Within ML-r2SCAN, Ir4RhCeSi2 (P4/mmm, no. 123) is found to have a bulk resistivity at room temperature of 43.2 micro-ohm cm.